Neural-network predictions for known or invented materials (not simulated directly).

ML-r²SCAN predicts that Ba2YbTaO6 (space group Fm-3m) has a mean lattice thermal conductivity with one isotope of each element at 300 K by the Boltzmann equation in r2SCAN of 4.9 W/(m K).
ML-r²SCAN+rVV10 gives Rb4TlInSb4 (space group Pnma) (temperature: 300) a mean lattice thermal conductivity with one isotope of each element at 300 K by the Boltzmann equation in r2SCAN of 0.35 W/(m K).
ML-r²SCAN gives RaLaAgO3 (space group P2/c) (at 300 K) an isotopically pure lattice thermal conductivity of 2.30 W/(m K).
ML-r²SCAN predicts that Sr3BiIrO6 (space group R-3c) (at 300 K) has an isotopically pure lattice thermal conductivity of 3.17 W/(m K).
ML-r²SCAN gives AlC2P (space group Pmc21) (temperature: 300) a mean lattice thermal conductivity with one isotope of each element at 300 K by the Boltzmann equation in r2SCAN of 195 W/(m K).
ML-r²SCAN+rVV10 gives BaGa2SnSe6 (space group P1) (at 300 K) an isotopically pure lattice thermal conductivity of 0.57 W/(m K).
ML-r²SCAN gives AgGa3As2Se2 (space group P-4m2) a mean lattice thermal conductivity with one isotope of each element at 300 K by the Boltzmann equation in r2SCAN of 2.43 W/(m K).
ML-r²SCAN+rVV10 gives NaIn3GaP3TeS (space group P2) a mean lattice thermal conductivity with one isotope of each element at 300 K by the Boltzmann equation in r2SCAN of 4.8 W/(m K).
ML-r²SCAN gives SmV2O6(ClO3) (space group Pbcm) a mean lattice thermal conductivity with one isotope of each element at 300 K by the Boltzmann equation in r2SCAN of 1.79 W/(m K).
ML-r²SCAN predicts that Si2B5P5C (space group P63/mmc) (at 300 K) has an isotopically pure lattice thermal conductivity of 179 W/(m K).
ML-r²SCAN predicts that Ga7AlSb8 (space group F-43m) has a mean lattice thermal conductivity with one isotope of each element at 300 K by the Boltzmann equation in r2SCAN of 36 W/(m K).
ML-r²SCAN+rVV10 gives CuGa2SSe2 (space group I-4m2) a mean lattice thermal conductivity with one isotope of each element at 300 K by the Boltzmann equation in r2SCAN of 8.0 W/(m K).
ML-r²SCAN+U predicts that Mg3ZnCr8F48 (space group P-1) (at 300 K) has an isotopically pure lattice thermal conductivity of 1.23 W/(m K).
ML-r²SCAN+rVV10 gives RbAgBeBr4 (space group P2_1/m) a mean lattice thermal conductivity with one isotope of each element at 300 K by the Boltzmann equation in r2SCAN of 0.36 W/(m K).
ML-r²SCAN gives Mg2AsN3 (space group Cmc2_1) (temperature: 300) a mean lattice thermal conductivity with one isotope of each element at 300 K by the Boltzmann equation in r2SCAN of 45 W/(m K).
ML-r²SCAN gives CuInHfS4 (space group Imma) (temperature: 300) a mean lattice thermal conductivity with one isotope of each element at 300 K by the Boltzmann equation in r2SCAN of 2.92 W/(m K).
ML-r²SCAN gives CaMg6TeS9O12 (space group Pnma) a mean lattice thermal conductivity with one isotope of each element at 300 K by the Boltzmann equation in r2SCAN of 2.57 W/(m K).
ML-r²SCAN gives MgGe2P3S6N3 (space group Ama2) (at 300 K) an isotopically pure lattice thermal conductivity of 2.09 W/(m K).
ML-r²SCAN predicts that chalcopyrite MgSnP2 has a mean lattice thermal conductivity with one isotope of each element at 300 K by the Boltzmann equation in r2SCAN of 21.0 W/(m K).
ML-r²SCAN gives Sr4ZrSn5O16 (space group Cm) a mean lattice thermal conductivity with one isotope of each element at 300 K by the Boltzmann equation in r2SCAN of 6.2 W/(m K).
ML-r²SCAN+U gives MgZnCr4O8 (space group I-4m2) (at 300 K) an isotopically pure lattice thermal conductivity of 42 W/(m K).
ML-r²SCAN+rVV10 predicts that CsTbMnS3 (space group Cmcm) (at 300 K) has an isotopically pure lattice thermal conductivity of 2.18 W/(m K).
ML-r²SCAN+U gives BaPbTeO6 (space group P312) (at 300 K) an isotopically pure lattice thermal conductivity of 4.3 W/(m K).
ML-r²SCAN gives NiSi23 (space group I4/m) (at 300 K) an isotopically pure lattice thermal conductivity of 26.4 W/(m K).
ML-r²SCAN predicts that Y6Sc4Zn5O20 (space group P4122) has a mean lattice thermal conductivity with one isotope of each element at 300 K by the Boltzmann equation in r2SCAN of 5.3 W/(m K).
ML-r²SCAN predicts that Sr2InTaO6 (space group P2_1/m) (at 300 K) has an isotopically pure lattice thermal conductivity of 3.4 W/(m K).
ML-r²SCAN gives Li2ZnPbS4 (space group I-4) (temperature: 300) a mean lattice thermal conductivity with one isotope of each element at 300 K by the Boltzmann equation in r2SCAN of 6.7 W/(m K).
ML-r²SCAN gives Cu2ZnGeS4 (space group I-4) (temperature: 300) a mean lattice thermal conductivity with one isotope of each element at 300 K by the Boltzmann equation in r2SCAN of 8.7 W/(m K).
ML-r²SCAN+rVV10 gives Si8TeSe7S8 (space group P3m1) a mean lattice thermal conductivity with one isotope of each element at 300 K by the Boltzmann equation in r2SCAN of 6.2 W/(m K).
ML-r²SCAN+rVV10 gives Hg2As3Br (space group C2/c) (at 300 K) an isotopically pure lattice thermal conductivity of 1.09 W/(m K).
ML-r²SCAN+U gives FeSc2SnO6 (space group P1) (at 300 K) an isotopically pure lattice thermal conductivity of 8.6 W/(m K).
ML-r²SCAN predicts that CaY2TiO6 (space group P21/c) (at 300 K) has an isotopically pure lattice thermal conductivity of 3.16 W/(m K).